Rough figures, taken from calculations and perturbed at random

compound & symmetry & case & theory & remark & result \\
\hline
baddeleyite (ZrO$_2$) & - & defect pair of Cl incorporated on the O sublattice and La incorporated on the Zr sublattice (ClO–LaZr) & approximate HSE06 hybrid DFT & - & binding energy for (Cl$_{O}$-La$_{Zr}$)$^{0}$ formed from Cl$_{O}^{+}$ + La$_{Zr}^{-}$ (energy released on pairing) 0.59 eV \\
2H-MoS$_2$ & #194 & defect pair of C incorporated on the S sublattice and Ti incorporated on the Mo sublattice (CS–TiMo) & approximate HSE06 hybrid DFT & - & binding energy for neutral defects (energy released on pairing) 0.41 eV \\
Si$_2$N$_2$O & #36 & defect pair of Al incorporated on the Si sublattice and a N-site vacancy (AlSi–VN) & approximate HSE06 hybrid DFT & Al_Si–v_N(+2) can rearrange into a lower defect; Al_Si–v_N can rearrange into a lower defect; v_N(+3) can rearrange into a lower defect; v_N can rearrange into a lower defect & binding energy for (Al$_{Si}$-V$_{N}$)$^{2+}$ formed from Al$_{Si}^{-}$ + V$_{N}^{3+}$ (energy released on pairing) 3.26 eV \\
Si-I & - & defect pair of substitutional Al and substitutional Ga (AlSi–GaSi) & approximate HSE06 hybrid DFT & - & binding energy for n-type limit, E$_F$ = E$_c$ (energy released on pairing) -0.79 eV \\
wurtzite GaN & - & defect pair of In incorporated on the Ga sublattice and P incorporated on the N sublattice (InGa–PN) & approximate HSE06 hybrid DFT & - & binding energy for p-type limit, E$_F$ = E$_v$ (energy released on pairing) -0.05 eV \\
β-Ga$_2$O$_3$ & #12 & defect pair of Ti incorporated on the Ga sublattice and a Ga-site vacancy (TiGa–VGa) & approximate HSE06 hybrid DFT & the host may rearrange around v_Ga(-2); v_Ga can rearrange into a lower defect & binding energy for E$_F$ = E$_v$ + E$_g$/2 (energy released on pairing) 1.96 eV \\
BN & F-43m & Si on B's site next to a vacancy of N & approximate HSE06 hybrid DFT & v_N can rearrange into a lower defect & binding energy for (Si$_{B}$-V$_{N}$)$^{-}$ formed from Si$_{B}^{0}$ + V$_{N}^{-}$ (energy released on pairing) 6.33 eV \\
3C-SiC & F-43m & B on C's site next to a vacancy of C & approximate HSE06 hybrid DFT & - & binding energy for (B$_{C}$-V$_{C}$)$^{+}$ formed from B$_{C}^{-}$ + V$_{C}^{2+}$ (energy released on pairing) 0.81 eV \\
cubic Y$_2$O$_3$ & - & defect pair of Hf incorporated on the Y sublattice and Zr incorporated on the Y sublattice (HfY–ZrY) & approximate HSE06 hybrid DFT & - & binding energy for neutral defects (energy released on pairing) 0.72 eV \\
zinc blende InP & #216 & defect pair of N incorporated on the P sublattice and N incorporated on the P sublattice (NP–NP) & approximate HSE06 hybrid DFT & - & binding energy for (N$_{P}$-N$_{P}$)$^{0}$ formed from N$_{P}^{0}$ + N$_{P}^{0}$ (energy released on pairing) -0.08 eV \\
MgO & #225 & defect pair of Sc incorporated on the Mg sublattice and an O-site vacancy (ScMg–VO) & approximate HSE06 hybrid DFT & - & binding energy for (Sc$_{Mg}$-V$_{O}$)$^{3+}$ formed from Sc$_{Mg}^{+}$ + V$_{O}^{2+}$ (energy released on pairing) -1.1 eV \\
quartz (SiO$_2$) & #154 & defect pair of Ga incorporated on the Si sublattice and Ga incorporated on the Si sublattice (GaSi–GaSi) & approximate HSE06 hybrid DFT & - & binding energy for (Ga$_{Si}$-Ga$_{Si}$)$^{2-}$ formed from Ga$_{Si}^{-}$ + Ga$_{Si}^{-}$ (energy released on pairing) -1.58 eV \\